To the reader: each result here is what a machine-learned model estimates the named functional would give, not a calculation or measurement. Some random noise has been added.

The estimated HSE06 number for the neutral complex binding energy of the nearest-neighbour configuration of the Cu-on-Si substitution and Ru at a site normally held by Ge in SiGe, ordered as zinc blende (the real alloy is random) is 0.4 eV.
The entry for one Hf atom in place of a host Si atom in the first coordination shell of O at a site normally held by Si in Si (Fd-3m) (remark: all defects neutral) records the estimated HSE06 defect-defect binding energy as 2.6 eV.
Note on one Au atom in an interstitial position held at a dopant-vacancy complex of composition Te4V in Si: capture energy (drop in energy on adding one neutral interstitial to the neutral cluster) with estimated HSE06 is 0.95 eV.
According to estimated HSE06, the binding energy (cost of moving the two defects far apart, all species neutral) for the nearest-neighbour configuration of As occupying one Si site and the Mo_Si substitutional defect in silicon equals 1.50 eV.
The estimated HSE06 prediction for the pairing energy (isolated neutral defects minus neutral pair, positive if bound) of the first-neighbour pair formed by substitutional O on the Si site and the O_Si substitutional defect in SiGe, ordered as zinc blende (the real alloy is random) is 1.17 eV.
As for a complex of one vanadium atom in place of a host Ge atom and the Na interstitial at nearest-neighbour separation in SiGe, ordered as zinc blende (the real alloy is random), the binding energy (neutral pair relative to its separate neutral parts, positive if bound) with estimated HSE06 comes out at about 0.88 eV.
For the Al_Ge substitutional defect paired with Se occupying one Ge site at nearest-neighbour distance in germanium (remark: all defects neutral), the defect-pair binding energy expected from estimated HSE06 is 1.9 eV.
Q: What is the estimated HSE06 binding energy (cost of moving the two defects far apart, all species neutral) for Cu at an interstitial site immediately neighbouring As on the Ge sublattice in Ge (Fd-3m)? A: about 0.19 eV.
As for S at a site normally held by Ge as a nearest neighbour of Sn substituting for Ge in SiGe, the binding energy (separated minus paired, all defects neutral) with estimated HSE06 comes out at about 0.7 eV.
Q: What is the estimated HSE06 neutral binding energy (referenced to the two isolated neutral defects, positive if pairing is favoured) for the 1NN complex of Ca occupying one Si site with one Cd atom in place of a host Si atom in silicon? A: 1.8 eV.
Estimated binding energy (neutral pair relative to its separate neutral parts, positive if bound) for the nearest-neighbour configuration of a single C interstitial and Ni at a site normally held by Si in silicon (estimated HSE06): 2.4 eV.
If you need the total neutral-cluster binding energy for the SbCV complex in germanium, estimated HSE06 gives about 1.58 eV.
The table lists the estimated HSE06 neutral-state binding energy for a complex of an extra Cu atom between lattice sites and interstitial Ag at nearest-neighbour separation in SiGe, ordered as zinc blende (the real alloy is random) as about 0.4 eV.
